These calculated values have been blurred a little, so none is exact

1. beta-Ga2O3 in C2/m, Al on Ga's site next to a vacancy of O: approximate HSE06 binding energy evaluated at the conduction band's bottom -0.26 eV
2. alpha-Al2O3 in R-3c, complex of a hafnium atom occupying an aluminum site and zinc on the aluminum site: approximate HSE06 E_C − ε(+1/0) 7.68 eV